Machine-learning estimates, not calculations

According to ML-estimated HSE06, the 1NN complex of Ga at a site normally held by Zr with Li substituting for Zr in monoclinic ZrO2 (remark: shallow levels aren't counted) has a location of ε(-1/-2) above the valence band edge of 1.33 eV.
At the estimated HSE06 level, the Sr_Hf-Co_i complex in monoclinic HfO2 (remark: shallow levels aren't counted) shows a E(0/-1) − E_VBM of 3.28 eV.
According to estimated HSE06, P on Y's site next to interstitial H in bixbyite Y2O3 (remark: shallow levels aren't counted) has a thermodynamic +3/+1 level above the valence band of 2.68 eV.
According to ML-r2SCAN, phosphorus migration by the interstitial mechanism in TiO2 in I41/amd (anatase, charge +1) has a migration barrier of 1.52 eV.
According to estimated HSE06, the Si_Ga-Y_Ga pair in wurtzite GaN in P63mc has a E_B (neutral) of 0.14 eV.
According to ML-estimated HSE06, the 1NN complex of Cl substituting for C with the Na_i defect in 4H-SiC has a binding energy of the +3 complex of -0.58 eV.
According to surrogate HSE06, the Ag_Cd-Te_i pair in zinc-blende CdTe (remark: shallow levels aren't counted) has a +1/0 level, VBM-referenced of 0.48 eV.
At the ML-estimated HSE06 level, Mg on the In sublattice with an extra Cr atom between lattice sites as its nearest neighbour in bixbyite In2O3 shows a binding energy in the neutral charge state of 2.73 eV.
According to surrogate HSE06, In on Sn's site next to Si on Sn's site in rutile SnO2 in P42/mnm has a binding energy of the -1 complex of 0.2 eV.
According to ML-estimated HSE06, Y on the Zr sublattice as a nearest neighbour of one C atom in place of a host Si atom in zircon (ZrSiO4) (remark: shallow levels aren't counted) has a E(0/-1) − E_VBM of 1.34 eV.
At the ML-estimated HSE06 level, a single Fe atom replacing C in the first coordination shell of a single Ni interstitial in diamond (C) shows a binding energy in the neutral charge state of 2.11 eV.
At the surrogate r2SCAN level, Pd_int carrying total charge +4 in La2O3 in P-3m1 (hexagonal) shows a migration barrier of 1.57 eV.
According to estimated HSE06, a complex of B substituting for Hf and W at a Zr site in HfZrO4 in Pc (an ordered alloy) has a complex binding energy, B_Hf(+1) + W_Zr(+2) → B_Hf–W_Zr(+3) of 0.41 eV.
At the ML-estimated HSE06 level, Te_i [+2] in InGaZnO4 in P2/m (ordered crystalline) shows a migration barrier of 1.15 eV.
According to ML-predicted HSE06, the first-neighbour pair formed by Al substituting for Mo and substitutional O on the S site in 2H-MoS2 in P63/mmc has a binding energy for all-neutral constituents of 0.41 eV.
At the estimated HSE06 level, the C_Si substitutional defect and Be occupying one Si site on neighbouring sites in zinc-blende SiGe in F-43m (an ordered alloy) shows a binding energy (positive if they attract) (between neutral defects) of -0.03 eV.
According to surrogate HSE06, Se substituting for N and the Li_B substitutional defect side by side in cubic BN has a pair binding energy (Li_B(-1) + Se_N(+1) → Li_B–Se_N(0)) of 1.9 eV.
At the surrogate HSE06 level, interstitial zirconium diffusion in Sc2O3 in Ia-3 (bixbyite, charge +4) shows an activation energy for migration of 2.38 eV.
At the ML-HSE06 level, In at a Ga site paired with Y in place of one Ga atom in zinc-blende GaAs shows a complex binding energy, In_Ga(0) + Y_Ga(0) → In_Ga–Y_Ga(0) of -0.03 eV.
According to ML-predicted HSE06, a single O vacancy next to Sn substituting for Si in α-quartz SiO2 has a Fermi-level-dependent binding energy at the valence band's top of 1.24 eV.
According to ML-estimated HSE06, a Re atom occupying a Ga site paired with Te replacing an O atom in β-Ga2O3 has a pair binding energy at total charge +1 of 0.2 eV.
According to ML-HSE06, a nearest-neighbor pair of Zr replacing a Zn atom and substitutional Hf on the Zn sublattice in B4 ZnO (remark: shallow levels aren't counted) has a ε(+3/+2) measured down from the conduction band edge of 0.33 eV.
At the estimated HSE06 level, As on N's site next to Y on Al's site in wurtzite AlN (remark: shallow levels aren't counted) shows a transition level above valence band (+4/+3) of 0.26 eV.
According to ML-HSE06, the Y_Al-Cr_i complex in alpha-Al2O3 in R-3c has a binding energy (positive if they attract) (between neutral defects) of 0.44 eV.